Estimates, from a fitted model

# ML-estimated band gap [eV]; ML-estimated Debye temperature [K]; ML-estimated highest optical phonon frequency [cm⁻¹]; ML-estimated incompressibility [GPa]
H0.04F1.96 = 5.6, 155, 1526, 4.54
Fe(ClO3)3 (space group No. 173) = 2.9, 268, 1170, 23.6
EuIn1.99Ga0.01As2 (europium indium gallium arsenide) = 0.10, 227, 204, 52
TiCoS0.0006W0.0274O3 = 2.2, 556, 703, 183
NaGeAs = 0.9, 282, 266, 38.1
Cu0.85Co0.15EuO2 (copper cobalt europium oxide) = 2.0, 313, 600, 111
Cu0.288Ag0.032Bi2Se3 (copper silver bismuth selenide) (space group No. 166) = 0.65, 158, 180, 42.8
Sr4CuRe2O12 (strontium copper rhenium oxide) = 1.8, 342, 878, 118
Na2GeEuS4 = 2.6, 257, 385, 35.3
lithium ytterbium sulfide (space group No. 227) = 2.7, 306, 311, 61
Be0.05Cd0.45In2.25Ag0.25Te4 = 0.76, 160, 291, 28.4
Cs4SbAs3Se7 = 1.6, 127, 287, 14.3
Na2Y2MgSi4O12F2 = 7.2, 546, 1080, 100
Sr0.1Ba0.9F2 (strontium barium fluoride) = 10.3, 286, 295, 58
Sb2Se1.22S1.78 = 1.4, 193, 300, 27.9
Na2GeSe3 = 2.4, 189, 305, 22.5